Estimated by a model fitted to DFT

At the ML-HSE06 level, the Ni interstitial in the first coordination shell of the W_Ge substitutional defect in quartz-type GeO2 (remark: shallow levels aren't counted) shows a transition level above valence band (0/-1) of 5.41 eV.

According to surrogate HSE06, Mo on Ce's site next to interstitial H in ceria (CeO2) [Fm-3m] (remark: shallow levels aren't counted) has a ε(+2/+1) above the valence band maximum of 2.64 eV.